These calculated values have been blurred a little, so none is exact.

Property: transition level above valence band (0/-1); system: the Sr_Hf-W_Hf complex in baddeleyite-type HfO₂; approximate PBE0 value: about 3.74 eV.
The predicted transition level above valence band (+2/+1) for the F_C-Nᵢ complex in 4H-SiC (remark: F_C–N_i(+2) can rearrange into a lower defect; F_C–N_i can rearrange into a lower defect), using approximate r²SCAN, is about -0.4 eV.
Estimated transition level above valence band (+2/0) for the Mg_Hf-V_O complex in monoclinic HfO₂ (remark: the host may rearrange around Mg_Hf–v_O(+2)) (approximate PBE0): about 1.5 eV.
Going by approximate HSE, the transition level above valence band (+2/0) for F on O's site next to interstitial H in rhombohedral LaAlO3 (R-3c) should be about 3.81 eV.
Applied to the O_N-Si_Ga complex in gallium nitride (GaN), approximate r²SCAN gives the transition level above valence band (+2/0) as 2.16 eV.
Approximate r²SCAN predicts the transition level above valence band (0/-2) for the B_Si-O_N complex in sinoite (Si₂N₂O) to be 5.0 eV.
The transition level above valence band (-1/-2) for the Al_Zr-V_O complex in monoclinic ZrO₂ (P2₁/c, No. 14) (remark: at or just beyond a band edge in HSE06), according to approximate r²SCAN, is 3.76 eV.
When the Mg_Ga-V_Ga complex in gallium arsenide (GaAs) (remark: Mg_Ga–v_Ga can rearrange into a lower defect) is treated with approximate HSE, the transition level above valence band (-3/-4) is 0.73 eV.
Note on the C_Al-Oᵢ complex in corundum (Al₂O₃): transition level above valence band (-1/-3) with approximate PBE0 is about 5.95 eV.
